Surrogate-model predictions

formula; symmetry; case; functional; remark; result
LaAlO3; R-3c; As_i diffusion, rhombohedral, charge state +5; surrogate DFT-r2SCAN; -; migration barrier 2.92 eV
diamond cubic Si; Fd-3m; arsenic–palladium defect pair (As_Si–Pd_Si); ML-DFT-HSE06; -; binding energy of the complex (positive = bound) for As_Si^1+ + Pd_Si^1- + e⁻ -> (As_Si-Pd_Si)^1- 0.89 eV
zincite (ZnO); -; gallium–chlorine defect pair (Ga_Zn–Cl_i); ML-predicted DFT-HSE06; -; binding energy of the complex (positive = bound) for EF at the CBM -0.65 eV
β-Si3N4; -; scandium–zirconium defect pair (Sc_Si–Zr_Si); surrogate DFT-HSE06; -; binding energy of the complex (positive = bound) for neutral pair from neutral constituents 0.15 eV
4H-SiC; -; germanium–oxygen defect pair (Ge_Si–O_Si); estimated DFT-HSE06; -; binding energy of the complex (positive = bound) for Ge_Si^0 + O_Si^2- -> (Ge_Si-O_Si)^2- 0.26 eV
theta-Al2O3; -; copper–gallium defect pair (Cu_Al–Ga_Al); ML-estimated DFT-HSE06; -; binding energy of the complex (positive = bound) for Cu_Al^0 + Ga_Al^0 -> (Cu_Al-Ga_Al)^0 0.02 eV
HfO2; Pca21; vacancy of Hf next to interstitial Fe; ML-predicted DFT-HSE06; -; binding energy of the complex (positive = bound) for neutral pair from neutral constituents 7.27 eV
baddeleyite (ZrO2); -; fluorine–sulfur defect pair (F_O–S_O); ML-DFT-HSE06; -; binding energy of the complex (positive = bound) for neutral pair from neutral constituents 0.32 eV
hafnon (HfSiO4); -; copper–lanthanum defect pair (Cu_Hf–La_Hf); surrogate DFT-HSE06; -; binding energy of the complex (positive = bound) for EF at midgap -0.44 eV
wurtzite GaN; -; beryllium–chlorine defect pair (Be_i–Cl_i); ML-predicted DFT-HSE06; -; binding energy of the complex (positive = bound) for EF at midgap -0.17 eV
hexagonal GeO2; -; magnesium–zinc defect pair (Mg_Ge–Zn_Ge); ML-estimated DFT-HSE06; -; binding energy of the complex (positive = bound) for Mg_Ge^2- + Zn_Ge^2- -> (Mg_Ge-Zn_Ge)^4- -2.41 eV
wurtzite AlN; P6_3mc; aluminum–calcium defect pair (Al_N–Ca_Al); ML-DFT-HSE06; -; binding energy of the complex (positive = bound) for Al_N^1- + Ca_Al^1- -> (Al_N-Ca_Al)^2- -0.25 eV
A-type La2O3; -; scandium–vacancy defect pair (Sc_La–V_La); ML-predicted DFT-HSE06; shallow levels aren't counted; (1-/3-) charge transition level above the VBM 1.72 eV
β-Ga2O3; C2/m; iodine–vacancy defect pair (I_O–V_Ga); ML-DFT-HSE06; -; binding energy of the complex (positive = bound) for I_O^2+ + V_Ga^1+ -> (I_O-V_Ga)^3+ 4.71 eV
CuAu-I ordered InGaAs2; P-4m2; vacancy–vacancy defect pair (V_Ga–V_Ga), ordered alloy structure; estimated DFT-HSE06; -; binding energy of the complex (positive = bound) for V_Ga^1- + V_Ga^1- + h⁺ -> (V_Ga-V_Ga)^1- 0.79 eV
quartz (SiO2); P3_221; complex formed by a substitutional magnesium impurity at the silicon site and vanadium in an interstitial position; ML-predicted DFT-HSE06; shallow levels aren't counted; (2+/1+) charge transition level above the VBM 0.7 eV
HfZrO4; Pc; cadmium–lanthanum defect pair (Cd_Hf–La_Hf), ordered alloy structure; ML-predicted DFT-HSE06; -; binding energy of the complex (positive = bound) for Cd_Hf^0 + La_Hf^1+ -> (Cd_Hf-La_Hf)^1+ 0.88 eV
rutile SnO2; P4_2/mnm; beryllium–tellurium defect pair (Be_Sn–Te_O); ML-predicted DFT-HSE06; -; binding energy of the complex (positive = bound) for Be_Sn^1+ + Te_O^4+ -> (Be_Sn-Te_O)^5+ 5.12 eV
InGaZnO4; P2/m; B on Ga's site next to Sr on In's site, an ordered alloy; estimated DFT-HSE06; -; binding energy of the complex (positive = bound) for B_Ga^0 + Sr_In^0 -> (B_Ga-Sr_In)^0 0.68 eV
diamond-cubic Ge; Fd-3m; selenium–selenium defect pair (Se_Ge–Se_Ge); ML-estimated DFT-HSE06; -; binding energy of the complex (positive = bound) for neutral pair from neutral constituents 0.64 eV